{"compound": "In6MoO12", "space_group": "R-3", "system": "Co on In's site", "method": "ML-r²SCAN, against HSE06's band edges", "ionization energy of the deepest defect level, measured from the nearer band edge [eV]": 1.7}
{"compound": "SrRh6Zn5", "space_group": "Cmmm, no. 65", "method": "ML-r2SCAN meta-GGA", "E_form (SOC) [eV/atom]": -0.3}
{"compound": "Cd2Y2O5", "space_group": "Imma", "method": "ML-r2SCAN meta-GGA", "magnetic moment [μB per atom]": 0.00}
{"compound": "RaMn2O4", "space_group": "P2_1/c, no. 14", "method": "ML-r²SCAN+U", "net magnetization [T]": 0.00}
{"compound": "CsB6Sb7C2", "space_group": "P222_1, no. 17", "method": "ML-r2SCAN meta-GGA", "volumetric mass density [g/cm^3]": 4.7}
{"compound": "Nb6Mo5Pt", "space_group": "Immm", "method": "ML-r2SCAN meta-GGA", "hyperbolic spectral bandwidth Δ(ħω) [eV]": 0.00}
{"compound": "Sr2NiPdP2", "space_group": "P-6m2, no. 187", "method": "ML-r2SCAN meta-GGA", "minimum unscreened plasma energy over polarizations [eV]": 0.6}
{"compound": "Ca4Zr2C", "space_group": "I4_1/amd, no. 141", "system": "neutral V_C center", "method": "ML-r2SCAN meta-GGA", "vacancy-induced Δμ_tot [μB]": 0.00}